compound & space group & method & unscreened plasma energy of free electrons [eV] \\
\hline
triclinic Ga₂Ni₂Au₃ & P-1 & ML-DFT (r2SCAN) & 5.49 \\